| crystal | method | remark | threshold shift [V] |
|---|---|---|---|
| amorphous SiO2/HfO2 with an oxide layer of 75% Ac and 25% Ba | ML-r2SCAN meta-GGA | a learned potential made the glass; this method failed a lab check; the HfO2 is largely crystalline | -0.826 |
| amorphous SiO2/HfO2 with an oxide layer of 75% In and 25% Cs | ML-r2SCAN meta-GGA | a learned potential made the glass; this method failed a lab check; the HfO2 is largely crystalline | -0.736 |
| amorphous SiO2/HfO2 with a mixed-oxide dipole layer (75% Po, 25% Mg) | ML-r2SCAN meta-GGA | a learned potential made the glass; this method failed a lab check; the HfO2 is largely crystalline | -0.782 |
| amorphous SiO2/HfO2 with a mixed-oxide dipole layer (75% Ta, 25% Cs) | ML-r2SCAN meta-GGA | a learned potential made the glass; this method failed a lab check; the HfO2 is largely crystalline | -0.804 |
| amorphous SiO2/HfO2 with a mixed-oxide dipole layer (75% Gd, 25% C) | ML-r2SCAN meta-GGA | a learned potential made the glass; this method failed a lab check; the HfO2 is largely crystalline | -0.446 |
| a-SiO2/a-HfO2 interface with Ga–In oxide interlayer (cation ratio 50:50, total cation dose 10.9×10¹⁴ cm⁻²) | ML-r2SCAN meta-GGA | a learned potential made the glass; this method failed a lab check; the HfO2 is largely crystalline | -0.037 |
| amorphous SiO2/HfO2 with a mixed-oxide dipole layer (75% Tb, 25% Po) | ML-r2SCAN meta-GGA | a learned potential made the glass; this method failed a lab check; the HfO2 is largely crystalline | -0.698 |
| amorphous SiO2/HfO2 with an oxide layer of 75% Pb and 25% B | ML-r2SCAN meta-GGA | a learned potential made the glass; this method failed a lab check; the HfO2 is largely crystalline | -0.856 |
| amorphous SiO2/HfO2 with a mixed-oxide dipole layer (75% La, 25% Th) | ML-r2SCAN meta-GGA | a learned potential made the glass; this method failed a lab check; the HfO2 is largely crystalline | -0.577 |
| amorphous SiO2/HfO2 with a mixed-oxide dipole layer (50% Pr, 50% Nd) | ML-r2SCAN meta-GGA | a learned potential made the glass; this method failed a lab check; the HfO2 is largely crystalline | -0.607 |
| amorphous SiO2/HfO2 with a mixed-oxide dipole layer (75% Ta, 25% Ce) | ML-r2SCAN meta-GGA | a learned potential made the glass; this method failed a lab check; the HfO2 is largely crystalline | -0.384 |
| amorphous SiO2/HfO2 interface modified by a layer of gadolinium oxide | ML-r2SCAN meta-GGA | a learned potential made the glass; this method failed a lab check; the HfO2 is largely crystalline | -0.446 |
| amorphous SiO2/HfO2 with a mixed-oxide dipole layer (75% Zr, 25% La) | ML-r2SCAN meta-GGA | a learned potential made the glass; this method failed a lab check; the HfO2 is largely crystalline | -0.257 |
| amorphous SiO2/HfO2 with a mixed-oxide dipole layer (75% Mo, 25% Nd) | ML-r2SCAN meta-GGA | a learned potential made the glass; this method failed a lab check; the HfO2 is largely crystalline | -0.337 |
| amorphous SiO2/HfO2 with an oxide layer of 75% Pm and 25% Ce | ML-r2SCAN meta-GGA | a learned potential made the glass; this method failed a lab check; the HfO2 is largely crystalline | -0.526 |
| amorphous SiO2/HfO2 with a dipole layer of B oxide (3.6×10¹⁴ cations/cm²) | ML-r2SCAN meta-GGA | a learned potential made the glass; this method failed a lab check; the HfO2 is largely crystalline | -0.140 |
| amorphous SiO2/HfO2 with a dipole layer of Ta oxide (3.6×10¹⁴ cations/cm²) | ML-r2SCAN meta-GGA | a learned potential made the glass; this method failed a lab check; the HfO2 is largely crystalline | -0.220 |
| amorphous SiO2/HfO2 with a mixed-oxide dipole layer (75% Gd, 25% Nb) | ML-r2SCAN meta-GGA | a learned potential made the glass; this method failed a lab check; the HfO2 is largely crystalline | -0.305 |
| amorphous SiO2/HfO2 with a mixed-oxide dipole layer (75% Sn, 25% Ra) | ML-r2SCAN meta-GGA | a learned potential made the glass; this method failed a lab check; the HfO2 is largely crystalline | -0.422 |
| amorphous SiO2/HfO2 with a mixed-oxide dipole layer (50% Nb, 50% Tl) | ML-r2SCAN meta-GGA | a learned potential made the glass; this method failed a lab check; the HfO2 is largely crystalline | -0.640 |
| amorphous SiO2/HfO2 interface modified by a layer of ytterbium oxide | ML-r2SCAN meta-GGA | a learned potential made the glass; this method failed a lab check; the HfO2 is largely crystalline | -0.253 |
| amorphous SiO2/HfO2 with an oxide layer of 75% Nb and 25% Hg | ML-r2SCAN meta-GGA | a learned potential made the glass; this method failed a lab check; the HfO2 is largely crystalline | -0.482 |
| a-SiO2/a-HfO2 interface with Ag–Yb oxide interlayer (cation ratio 50:50, total cation dose 3.6×10¹⁴ cm⁻²) | ML-r2SCAN meta-GGA | a learned potential made the glass; this method failed a lab check; the HfO2 is largely crystalline | -0.792 |
| amorphous SiO2/HfO2 with a mixed-oxide dipole layer (50% Ce, 50% Ta) | ML-r2SCAN meta-GGA | a learned potential made the glass; this method failed a lab check; the HfO2 is largely crystalline | -0.438 |
| amorphous SiO2/HfO2 with an oxide layer of 75% Ta and 25% Pr | ML-r2SCAN meta-GGA | a learned potential made the glass; this method failed a lab check; the HfO2 is largely crystalline | -0.241 |
| amorphous SiO2/HfO2 with a mixed-oxide dipole layer (50% Ag, 50% Ta) | ML-r2SCAN meta-GGA | a learned potential made the glass; this method failed a lab check; the HfO2 is largely crystalline | -0.670 |
| amorphous SiO2/HfO2 with a mixed-oxide dipole layer (50% Be, 50% Te) | ML-r2SCAN meta-GGA | a learned potential made the glass; this method failed a lab check; the HfO2 is largely crystalline | -0.420 |
| amorphous SiO2/HfO2 with a mixed-oxide dipole layer (75% Ho, 25% Be) | ML-r2SCAN meta-GGA | a learned potential made the glass; this method failed a lab check; the HfO2 is largely crystalline | -0.279 |
| amorphous SiO2/HfO2 with a mixed-oxide dipole layer (50% Nd, 50% Pr) | ML-r2SCAN meta-GGA | a learned potential made the glass; this method failed a lab check; the HfO2 is largely crystalline | -0.607 |
| amorphous SiO2/HfO2 with a mixed-oxide dipole layer (75% U, 25% Dy) | ML-r2SCAN meta-GGA | a learned potential made the glass; this method failed a lab check; the HfO2 is largely crystalline | -0.186 |
| amorphous SiO2/HfO2 with an oxide layer of 75% Cs and 25% Dy | ML-r2SCAN meta-GGA | a learned potential made the glass; this method failed a lab check; the HfO2 is largely crystalline | -1.769 |
| amorphous SiO2/HfO2 with a mixed-oxide dipole layer (75% Sn, 25% Pb) | ML-r2SCAN meta-GGA | a learned potential made the glass; this method failed a lab check; the HfO2 is largely crystalline | -0.276 |